Estimated by a model fitted to DFT

Crystal & Method & Remark & Interfacial work of separation [J/m²] \\
\hline
tetragonal HfSiS(001)/cubic CaO(100) interface & surrogate r²SCAN+rVV10 & this method failed a lab check: work of separation & 0.63 \\
cubic RuAl(110)/tetragonal TaMoN(001) interface & surrogate r²SCAN+rVV10 & - & 2.69 \\
Pm-3m NbO(100) on P4/nmm LaOF(100) & surrogate r²SCAN+rVV10 & this method failed a lab check: work of separation & 1.32 \\
F-43m ZnTe(100) on F-43m TaRuSb(110) & surrogate r²SCAN+rVV10 & - & 1.26 \\
Pm-3m K3AuO(110) on F-43m InP(110) & surrogate r²SCAN+rVV10 & - & 0.35 \\
antifluorite Rh$_{2}$P(100)/cubic SrSe(100) interface & surrogate r²SCAN+rVV10 & this method failed a lab check: work of separation & 1.68 \\
orthorhombic Fe$_{3}$Al$_{2}$Si$_{4}$(001)/hcp Er(0001) interface & surrogate r²SCAN+rVV10 & - & 3.82 \\
I4/mcm Fe2B(211) on Fm-3m Li2O(111) & surrogate r²SCAN+rVV10 & this method failed a lab check: work of separation & 0.91 \\
tetragonal CoGa$_{3}$(111)/cubic CdSe(111)A interface & surrogate r²SCAN+rVV10 & this method failed a lab check: work of separation & 1.17 \\
cubic V$_{3}$Sn(100)/WC-type ZrTe(10$\bar{1}$1) interface & surrogate r²SCAN+rVV10 & - & 2.95 \\
C2/c Cu6Sn5(001) on Fm-3m Pb(100) & surrogate r²SCAN+rVV10 & - & 1.34 \\
P6/mmm YCo5(0001) on P41212 SiO2(101) & surrogate r²SCAN+rVV10 & this method failed a lab check: work of separation & 2.74 \\
Mo$_{2}$C(110) covered by Ti(0001) & surrogate r²SCAN+rVV10 & this method has passed no lab check, and failed one on pairs that react & 5.16 \\
A15 Nb$_{3}$Au(100)/fcc Co(110) interface & surrogate r²SCAN+rVV10 & - & 4.28 \\
L21 Co$_{2}$MnAl(110)/P-AuBr(001) interface & surrogate r²SCAN+rVV10 & this method failed a lab check: work of separation & 0.82 \\
Cmce Ga(100) on Pnma SrCaSi(100) & surrogate r²SCAN+rVV10 & this method failed a lab check: work of separation & 1.42 \\
cubic Fe(111)/orthorhombic Al$_{4}$CO$_{4}$(110) interface & surrogate r²SCAN+rVV10 & this method failed a lab check: work of separation & 1.33 \\
orthorhombic Cu$_{3}$Sn(100)/cubic Laves phase YPt$_{2}$(111) interface & surrogate r²SCAN+rVV10 & - & 2.76 \\
orthorhombic AlGaN$_{2}$(110) [wurtzite (10-10)]/hexagonal ZnO(10$\bar{1}$0) interface & surrogate r²SCAN+rVV10 & - & 3.5 \\
face-centered cubic Ag(110)/cubic YPd$_{3}$(110) interface & surrogate r²SCAN+rVV10 & - & 3.25 \\
I4/mcm Nb5Ge3(211) on P-3m1 NiTe2(0001) & surrogate r²SCAN+rVV10 & - & 1.98 \\
face-centered cubic Ag(111)/cubic BaMoO$_{3}$(111) interface & surrogate r²SCAN+rVV10 & - & 2.1 \\
Pnma CoB(001) on Pm-3n W(100) & surrogate r²SCAN+rVV10 & - & 5.44 \\
cubic NbO(100)/CsCl-type NdHg(100) interface & surrogate r²SCAN+rVV10 & - & 2.72 \\
hexagonal Zr$_{5}$Al$_{3}$C(10$\bar{1}$0)/cubic LaPt$_{2}$(100) interface & surrogate r²SCAN+rVV10 & - & 3.2 \\
4H SiC(0001)A/hexagonal LiO(0001) interface & surrogate r²SCAN+rVV10 & - & 4.47 \\
Pm-3m RuAl(111) on Fm-3m YH2(111) & surrogate r²SCAN+rVV10 & - & 3.01 \\
cubic Ca(110)/hexagonal WB$_{2}$(0001) interface & surrogate r²SCAN+rVV10 & - & 2.48 \\
tetragonal Si$_{3}$Ge(112) [diamond structure (110)]/cubic ZnS(100) interface & surrogate r²SCAN+rVV10 & - & 1.65 \\
tetragonal TiGa$_{3}$(001)/fcc Co(100) interface & surrogate r²SCAN+rVV10 & - & 3.95 \\
C2/m Nb6C5(110) on P63mc CdS(10-10) & surrogate r²SCAN+rVV10 & this method failed a lab check: work of separation & 1.83 \\
R-3m Sb(0001) on Pnma BeAl2O4(100) & surrogate r²SCAN+rVV10 & this method failed a lab check: work of separation & 0.51 \\